Properties predicted by machine learning for real and hypothetical materials (not calculations)

crystal, space group, system, theory, remark, result
BaSr2Ge3H2O10, "P-1, No. 2", -, ML-r²SCAN, -, shear modulus 34.0 GPa
GaAsSb (Sb fraction 0.375)/Zn0.375Cd0.1875Mg0.4375Se heterojunction on GaSb(110), -, -, ML-HSE06 with spin–orbit coupling, this method failed a lab check, CBM of Zn0.375Cd0.1875Mg0.4375Se relative to GaAs0.625Sb0.375 0.47 eV
"CuGaSe2(110) (I-42d)/Cs2PtCl6(110) (Fm-3m) interface, coincidence cell 2", -, -, ML-r²SCAN+rVV10 with HSE06 band edges, -, VBM of CuGaSe2 relative to Cs2PtCl6 2.17 eV
ZnF2, P42/mnm, "F migration by the vacancy mechanism, charge: -1, path: the easiest", ML-HSE06 on a learned potential's paths, -, E_mig 0.51 eV
Zr21Mn2Co7N5, "C2/m, No. 12", -, ML-r²SCAN, -, estimated Eg 0.00 eV
Cs12O3Te2, "C2/c, No. 15", -, ML-r²SCAN+rVV10, -, estimated Eg 0.00 eV
LiBaAlTe3, "Cmcm, No. 63", interstitial H atom (H_i), "an ML model of the study of a defect (r²SCAN, against HSE06's band edges)", further charges may be stable, E_f(defect) at EF = (EV + EC)/2 for the most favorable chemical potentials 1.43 eV
columbite copper niobate, -, "(1 0 0) facet, from the bulk band edges", ML-HSE, -, ionisation energy 7.88 eV
BiSn3C2, P-3m1, (10-12) surface, ML-r²SCAN+rVV10, -, WF 4.19 eV
ZnAl2SeS3, "P1, No. 1", -, ML-HSE, -, electronic dielectric constant 4.85
FePt3O6, Cmmm, -, ML-r²SCAN+U, -, effective mass (holes) 1.11 m_e
NaBa3BiO6, "R-3c, No. 167", "Bi–Na antisite pair, charge: 0", ML-r²SCAN, -, swap energy ΔE_swap for two nearby atoms 2.53 eV
LiSeO(PO4), "Pnma, No. 62", -, ML-r²SCAN, -, ΔEf -1.78 eV atom⁻¹
BaOs electrode on ZrO2, -, -, ML-r²SCAN, a learned potential made the glass; this method failed a lab check, effective workfunction Φ_eff 3.56 eV
CuGe, "Pm-3m, No. 221", (2 1 1) facet, ML-r²SCAN, -, WF 4.60 eV
"P63/mmc Ta4AlC3(0001) on P41212 SiO2(101), fit 2", -, -, ML-r²SCAN+rVV10 with HSE06 band edges, this method failed a lab check, Schottky barrier height for electrons 2.57 eV
Ag2MgSbTe4, "I-4, No. 82", -, ML-HSE, -, estimated Eg 0.00 eV
Sr2TaMoO6, "I4/m, No. 87", -, ML-r²SCAN, -, ΔEf -3.00 eV atom⁻¹
amorphous Co81B11Ti8, -, -, ML-r²SCAN, a learned potential made the glass, mass density 8.21 g/cm3
AlAsS4, "P222, No. 16", -, ML-r²SCAN+rVV10, -, effective mass (holes) 2.07 m_e
H-terminated diamond(110) with a ScRe2 overlayer, -, -, ML-r²SCAN, -, interfacial energy per unit area (γ_int) 1.41 J/m^2
AlAs(110) with a Sc2Pt overlayer, -, -, ML-r²SCAN with HSE06 band edges, this method failed a lab check, Schottky barrier height for electrons 0.57 eV
Al0.125Ga0.875As0.8125Sb0.1875/GaAsSb (Sb fraction 0.25) heterojunction on Al0.0625Ga0.9375As(001), -, -, ML-HSE06 with spin–orbit coupling, this method failed a lab check, CBM of GaAs0.75Sb0.25 relative to Al0.125Ga0.875As0.8125Sb0.1875 -0.07 eV
BaCaMnS3, Pnma, -, ML-r²SCAN+rVV10, -, electron effective mass 0.71 m_e